Surrogate-model predictions

P42/mnm Ti2N(110) on I4/mcm W2B(101) was studied in surrogate r2SCAN+rVV10, where its ideal work of separation (W_sep) equals 4.8 J m-2.

a monoclinic ZrO2(11-1)/cubic RbBr(100) stack was studied in surrogate r2SCAN+rVV10, where its ideal work of separation (W_sep) equals 0.4 J m-2.

Within surrogate r2SCAN+rVV10, a cubic SrMg(110)/WC-type ZrTe(10-10) stack is found to have an ideal work of separation (W_sep) of 1.1 J m-2.

Within surrogate r2SCAN+rVV10, a bcc Cr(100)/anti-ThCr2Si2-type Gd2BiO2(001) stack is found to have an ideal work of separation (W_sep) of 2.3 J m-2.

a monoclinic TaSe3(001)/rhombohedral HgIn(01-12) stack was studied in surrogate r2SCAN+rVV10, where its ideal work of separation (W_sep) equals 0.7 J m-2.

a fcc Pd(110)/cubic Ge(110) stack was studied in surrogate r2SCAN+rVV10 (remark: this method failed a lab check: work of separation), where its ideal work of separation (W_sep) equals 4 J m-2.

a hexagonal NbN(10-10)/rocksaline MgMoN2(0001) stack was studied in surrogate r2SCAN+rVV10 (remark: this method failed a lab check: work of separation), where its ideal work of separation (W_sep) equals 2.3 J m-2.

a trigonal MgCl2(0001)/orthorhombic Ag2O3(010) stack was studied in surrogate r2SCAN+rVV10, where its ideal work of separation (W_sep) equals 0.3 J m-2.